Li2NiPO4F (Pnma, orthorhombic) | ML-r2SCAN+U+rVV10 | m$_{e}$* 25.4 m₀
Zn(0001) on a 4H-structured SiC(11−20) substrate | ML-r2SCAN+rVV10 (remark: this method failed a lab check) | ideal work of separation (W$_{sep}$) 1.59 J m-2
junction between AlGaP (Al fraction 0.0625) and Al$_{0.9375}$Ga$_{0.0625}$As$_{0.0625}$P$_{0.9375}$, strained to Al$_{0.625}$Ga$_{0.375}$P (001) | ML-HSE06+SOC (remark: this method failed a lab check) | conduction band offset ΔE$_{c}$ (positive if lower in the first layer) -0.51 eV
SnGeS$_{2}$ (Pmc2$_{1}$, orthorhombic) | ML-hybrid DFT (HSE06) | high-frequency relative permittivity 11.3